Surrogate-model predictions

N-terminated Ti3AlN(111) (antiperovskite structure) covered by Ag(001) by estimated r2SCAN+rVV10 (remark: this method has passed no lab check, and failed one on pairs that react) → W_sep 1.91 J/m^2
Pm-3m MgPd(110)/I4_1/amd HfSiO4(101) interface by estimated r2SCAN+rVV10 (remark: this method failed a lab check: work of separation) → W_sep 1.73 J/m^2
Fm-3m ErAs(100)/Pbcn Rh2S3(100) interface by estimated r2SCAN+rVV10 (remark: this method failed a lab check: work of separation) → W_sep 1.26 J/m^2
Pnnm NiSb2(110) on P63/mmc Ti2AlC(0001) by estimated r2SCAN+rVV10 → W_sep 3.73 J/m^2